ML Sb$_{2}$Te$_{3}$ on a Cr (110) electrode
functional: ML-r²SCAN+rVV10 with HSE06 band edges
remark: this method failed a lab check
electron barrier: -0.2 eV

ML MoSi$_{2}$N$_{4}$ on a NbN (100) electrode
functional: ML-r²SCAN+rVV10 with HSE06 band edges
remark: this method failed a lab check
electron barrier: -0.2 eV